Surrogate-model predictions

{"formula": "cubic TiW(100) [bcc (100)]/cubic TbTe(100) stack", "xc": "ML-estimated r²SCAN+rVV10", "work of separation [J/m²]": 2.22}
{"formula": "P21/m HfTe3(001) on Pm-3n V3Ge(110)", "xc": "ML-estimated r²SCAN+rVV10", "work of separation [J/m²]": 2.49}
{"formula": "cubic V3Sn(111)/cubic CaF2(111) stack", "xc": "ML-estimated r²SCAN+rVV10", "remark": "this method failed a lab check: work of separation", "work of separation [J/m²]": 1.46}
{"formula": "Pm-3m ScPt(110) on Fd-3m ZrMo2(110)", "xc": "ML-estimated r²SCAN+rVV10", "work of separation [J/m²]": 3.38}
{"formula": "trigonal PtSe2(0001)/orthorhombic Ta5B6(010) stack", "xc": "ML-estimated r²SCAN+rVV10", "work of separation [J/m²]": 1.2}
{"formula": "Pm-3n Nb3Ge(111) on Fm-3m RbI(100)", "xc": "ML-estimated r²SCAN+rVV10", "remark": "this method failed a lab check: work of separation", "work of separation [J/m²]": 0.55}
{"formula": "tetragonal ThCl4(001)/orthorhombic PbBi2S4(001) stack", "xc": "ML-estimated r²SCAN+rVV10", "work of separation [J/m²]": 0.39}
{"formula": "hexagonal Ru7B3(0001)/tetragonal TiAl(101) stack", "xc": "ML-estimated r²SCAN+rVV10", "work of separation [J/m²]": 5.36}
{"formula": "hexagonal Ti5Si3(10-10)/cubic SmRh(100) stack", "xc": "ML-estimated r²SCAN+rVV10", "work of separation [J/m²]": 4.55}
{"formula": "P63/mcm Hf5Ge3(10-10) on Fm-3m Mg2Si(110)", "xc": "ML-estimated r²SCAN+rVV10", "remark": "this method failed a lab check: work of separation", "work of separation [J/m²]": 2.73}
{"formula": "cubic Al(111)/hexagonal CdSe(0001)B stack", "xc": "ML-estimated r²SCAN+rVV10", "remark": "this method failed a lab check: work of separation", "work of separation [J/m²]": 0.78}
{"formula": "orthorhombic BeO2H2(001)/cubic InSb(100) stack", "xc": "ML-estimated r²SCAN+rVV10", "work of separation [J/m²]": 0.46}
{"formula": "rhombohedral BaTiO3(11-20)/orthorhombic La2TiO5(001) stack", "xc": "ML-estimated r²SCAN+rVV10", "work of separation [J/m²]": 1.48}
{"formula": "cubic PrHg(100)/cubic MgIn2S4(100) stack", "xc": "ML-estimated r²SCAN+rVV10", "remark": "this method failed a lab check: work of separation", "work of separation [J/m²]": 3}
{"formula": "cubic Ta(110)/tetragonal Hf3Ge(110) stack", "xc": "ML-estimated r²SCAN+rVV10", "work of separation [J/m²]": 4.39}
{"formula": "P63/mmc Ti2GaC(0001) on Pbca HfO2(010)", "xc": "ML-estimated r²SCAN+rVV10", "remark": "this method failed a lab check: work of separation", "work of separation [J/m²]": 3.34}
{"formula": "tetragonal BaTiO3(100)/orthorhombic Na2S5(110) stack", "xc": "ML-estimated r²SCAN+rVV10", "work of separation [J/m²]": 0.65}
{"formula": "tetragonal IrO2(100)/cubic PbTe(111) stack", "xc": "ML-estimated r²SCAN+rVV10", "remark": "this method failed a lab check: work of separation", "work of separation [J/m²]": 1.22}
{"formula": "tetragonal RbAlF4(001)/cubic BN(100) stack", "xc": "ML-estimated r²SCAN+rVV10", "work of separation [J/m²]": 0.4}
{"formula": "orthorhombic Pt2Ge3(201)/cubic Mo(100) stack", "xc": "ML-estimated r²SCAN+rVV10", "work of separation [J/m²]": 4.04}
{"formula": "rhombohedral RbLaO2(10-14)/rhombohedral TlSbTe2(0001) stack", "xc": "ML-estimated r²SCAN+rVV10", "work of separation [J/m²]": 0.34}
{"formula": "trigonal AgScSe2(10-12)/orthorhombic YCuS2(100) stack", "xc": "ML-estimated r²SCAN+rVV10", "work of separation [J/m²]": 0.83}
{"formula": "monoclinic Cu6Sn5(110)/cubic CaSe(100) stack", "xc": "ML-estimated r²SCAN+rVV10", "remark": "this method failed a lab check: work of separation", "work of separation [J/m²]": 0.68}
{"formula": "tetragonal ZnSnAs2(100)/tetragonal PrOCl(001) stack", "xc": "ML-estimated r²SCAN+rVV10", "work of separation [J/m²]": 0.46}
{"formula": "tetragonal Cu2CdSnS4(001)/cubic Ge(100) stack", "xc": "ML-estimated r²SCAN+rVV10", "work of separation [J/m²]": 0.74}
{"formula": "Re(0001) on MgO(001) (rock salt structure)", "xc": "ML-estimated r²SCAN+rVV10", "remark": "this method failed a lab check: a work of adhesion's change between two substrates", "work of separation [J/m²]": 0.94}
{"formula": "cubic ThN(100)/hexagonal Ru(0001) stack", "xc": "ML-estimated r²SCAN+rVV10", "work of separation [J/m²]": 2.96}
{"formula": "P4/mmm FePt(100) on Fm-3m Xe(100)", "xc": "ML-estimated r²SCAN+rVV10", "remark": "this method failed a lab check: work of separation", "work of separation [J/m²]": 0.21}
{"formula": "cubic YbHg(111)/cubic SrCl2(111) stack", "xc": "ML-estimated r²SCAN+rVV10", "remark": "this method failed a lab check: work of separation", "work of separation [J/m²]": 0.42}
{"formula": "Pm-3m FeNi3(100) on P-6m2 WC(11-20)", "xc": "ML-estimated r²SCAN+rVV10", "work of separation [J/m²]": 4.96}
{"formula": "cubic Co2MnSi(111)/hexagonal PtSn(10-11) stack", "xc": "ML-estimated r²SCAN+rVV10", "work of separation [J/m²]": 3.6}
{"formula": "Pb(111)/Hf-terminated SrHfO3(010)", "xc": "ML-estimated r²SCAN+rVV10", "remark": "this method failed a lab check: a work of adhesion's change between two substrates", "work of separation [J/m²]": 0.62}